formula; space group; system; theory; remark; result
NiCoTiGe2; I-4m2, #119; -; ML-r2SCAN; -; rigidity modulus 58 GPa
film of Ni3Pt on a-HfO2, with 2 interfacial O atoms per nm²; -; -; ML-r2SCAN; "a learned potential made the glass; this method failed a lab check"; effective metal work function 4.92 eV
Ir5NiLa8(100) slab; I-4, #82; -; ML-RPBE; -; RPBE-calculated hydrogen adsorption energy ΔE_H* -0.59 eV
Ca3SrO4; Pm-3m, #221; H interstitial; an ML model of the study of a defect (r²SCAN, against HSE06's band edges, with one trapped carrier's self-interaction removed); further charges may be stable; defect formation energy for a midgap Fermi level, minimized over the allowed atomic chemical potentials 1.44 eV
Fm-3m ThN(100) on R-3m TlBiS2(0001); -; -; ML-r²SCAN+rVV10; this method failed a lab check; work of separation 1.12 J m⁻²
Nb; Im-3m; dilute Rh solute; ML-r2SCAN; -; enthalpy of solution from the pure element -1.41 eV
HgAg2SiSeS3; Pc, #7; neutral Ag monovacancy, Ag-rich; ML-r2SCAN; -; defect formation energy 0.72 eV
GaN(0001) covered by RhSb; -; -; ML-r2SCAN; -; specific interfacial energy 1.70 J m⁻²
Sn8Ag3Dy3; Immm, #71; -; ML-r2SCAN; -; plasma frequency 3.35 eV
non-crystalline Cu45Al36Nb10W9; -; -; ML-r2SCAN; a learned potential made the glass; formation energy E_f -0.04 eV per atom
Ba2AgZnN; P21/m; (001) surface; ML-r²SCAN+rVV10; -; vacuum work function 2.25 eV
PtOsLa2; P-6, #174; -; ML-r2SCAN; -; estimated bandgap 0.00 eV
Hf5Si3 on Si(001), with segregated In; -; -; ML-r2SCAN; -; specific interfacial energy 1.05 J m⁻²
Zr3Bi8Te4Rh3; P2/c, #13; -; ML-r2SCAN; -; bulk modulus B0 41.1 GPa
Ca11SrSe6S6(001) slab; Pmmn, #59; -; ML-r²SCAN+rVV10; -; valence band maximum below the vacuum level 4.83 eV
LaScO3/Ba0.5Pb0.5Hf0.75Ti0.25O3 heterostructure grown on KSbO3(001); -; -; an ML model of a dielectric-dependent hybrid + SOC; this method failed a lab check; CBO (Ba0.5Pb0.5Hf0.75Ti0.25O3 − LaScO3) -1.87 eV